These calculated values have been blurred a little, so none is exact

With approximate HSE06, we obtain for a nearest-neighbor pair of an oxygen vacancy and a vacancy on the oxygen site in HfSiO4 [I41/amd] a (+1/0) level measured from the valence band maximum of 3.9 eV. With approximate HSE06, we obtain for La substituting for Zr as a nearest neighbour of the La-on-Zr substitution in ZrSiO4 [I41/amd] a transition level above valence band (-1/-2) of 0.92 eV. With approximate HSE06, we obtain for N replacing a Ge atom in germanium a +1/0 level relative to the VBM of 0.19 eV. With approximate HSE06, we obtain for C on O's site next to Ga on Al's site in α-Al2O3 a (+3/+2) level measured from the valence band maximum of 2.07 eV. Calculations on the Hf_Si substitutional defect directly beside substitutional N on the O site in α-quartz SiO2 with approximate HSE06 yield a transition level above valence band (0/-1) of 3.19 eV. Calculations on a nearest-neighbor pair of substitutional O on the N sublattice and Hf at an Al site in wurtzite AlN with approximate HSE06 yield a +1/0 charge-state transition energy above the VBM of 4.18 eV. Calculations on As substituting for Si next to a C atom at an interstitial site in silicon with approximate HSE06 (remark: at or just beyond a band edge in HSE06) yield a +2/+1 thermodynamic level (from VBM) of -0.13 eV. Calculations on the Y-on-Hf substitution paired with Y occupying one Hf site at nearest-neighbour distance in HfO2 [Pca21] with approximate HSE06 yield an energy of the 0/-2 transition above the valence band top of 0.96 eV.